According to ML-r²SCAN+rVV10, the CoSi2(111)/1L SnS contact has a work of adhesion W_adh for rigid separation of 0.79 J/m^2.
At the ML-r²SCAN+rVV10 level, Fr3GeSe3 (Pmma, #51) shows a CBM effective mass of 1.04 mₑ.